F12 Ge1 Rb2 Ti2 (space group P-3m1, No. 164) | ML-DFT (r2SCAN) | estimated energy band gap: 3.4 eV
Bi2 Rh3 S2 (space group I2_13, No. 199) | ML-PBEsol+SOC | ρ(300 K): 79 μΩ-cm
lutetium stannate (100) surface (space group P2_1/c, No. 14), from the bulk band edges | ML-DFT (r2SCAN) | ionization potential: 7.4 eV
B1 K2 Na1 P2 (space group Ibam, No. 72) | ML-r2SCAN+rVV10 | effective mass of holes: 1.2 m_0
Np1 O20 Pb8 Re3 (space group P6_3/mmc, No. 194) | ML-r2SCAN+rVV10 | bulk modulus K: 65 GPa
Ba2GaNbO6 (space group Fm-3m), interstitial H | ML-hybrid DFT (HSE06) (remark: further charges may be stable) | (+/0) donor level above the valence band: 4.0 eV
Cl6 Ge1 Na1 Y1 (space group P-1, No. 2) | ML-r2SCAN+rVV10 | electron effective mass: 1.8 m_0
Na (110) coating on orthorhombic perovskite-structured NaTaO3 (120) | ML-r2SCAN+rVV10 with HSE06 band edges | ΦBn: -0.4 eV